crystal  space group  theory  largest site-resolved magnetic moment [μB]
Ag1 Co2 Sn1  Fm-3m  ML-r²SCAN  1.78
F15 I1 Mn24 O32 Si8  Cm  ML-r2SCAN+U  4.3